Estimates for ideal, clean interfaces

We ran ML-r²SCAN+rVV10 on orthorhombic LiC (011) covered by tetragonal ZrO2 (101) and found that its interface separation energy is 0.67 J/m2.

When Cmcm Hf3AlN(021) on Pnma SrY2O4(001) is calculated with ML-r²SCAN+rVV10 (remark: this method failed a lab check: work of separation), the interface separation energy is 2.13 J/m2.